NaMnVF₆ (P4₂nm, no. 102) by ML-PBEsol+U (remark: without LO-TO splitting) → maximum zone-center phonon frequency (no LO-TO splitting) 560 1/cm
PbGe4O9 (C2) by ML-r²SCAN → ε_inf 3.7
GaAs0.6875Sb0.3125/Al0.8125Ga0.1875As0.625P0.375 on In0.82Al0.18As(001) by ML-HSE06+SOC (remark: this method failed a lab check) → conduction band offset ΔE_c (positive if lower in GaAs₀.₆₈₇₅Sb₀.₃₁₂₅) 0.3 eV
TbCu₂Mg₂ (P4/nmm, no. 129) by ML-r²SCAN → bulk resistivity at room temperature 20 μΩ cm
W₆NbFeSi₁₆(001) surface (Pmma, no. 51) by ML-RPBE → ΔE_F (RPBE) -0.6 eV
a-Hf₀.₈Ca₀.₂O₁.₈ gate dielectric on silicon by ML-r2SCAN with hybrid band edges (remark: a learned potential made the glass; this method failed a lab check) → conduction band discontinuity (Hf₀.₈Ca₀.₂O₁.₈ relative to Si) 1.7 eV
gallium arsenide (100) on top of strontium disulfide (112), lattice match 2 by ML-r2SCAN+rVV10 (remark: this method failed a lab check) → interface separation energy 1.0 J m⁻²
Ga solute in Ag at 600 K by ML-r²SCAN → ΔG_seg at grain boundaries -0.2 eV
ordered Mg₀.₅Cd₀.₅Se (P4̄m2, no. 115) by ML-GGA-PBEsol → shear modulus of elasticity 15 GPa
Li3CeB12 (Cmmm) by ML-r²SCAN → E_form -0.4 eV/atom
niobium diselenide contact to 1L-PtSe₂ by ML-r2SCAN+rVV10 with HSE06 band edges (remark: this method failed a lab check) → Schottky barrier height for electrons 1.3 eV
Hf₆Zr₂Al₄InSn₂ (P4/mbm, no. 127) by ML-r²SCAN → B_0 116 GPa
K₂Mg₃SiAs₄ (P1̄, no. 2) by ML-r2SCAN+rVV10 → effective mass of a hole (m*_h) 1.0 m_e
amorphous Ge32Te11Ga57 by ML-r2SCAN+D3 (remark: a learned potential made the glass) → form. energy -0.2 eV/atom
Sc(BrO₃)(SeO₄) (P3, no. 143), (0001)-oriented surface by ML-r²SCAN → ionisation energy 8.4 eV
Rh (Fm-3m), dilute Ru solute by ML-r²SCAN → ΔH_sol (elemental solute reference) 0.1 eV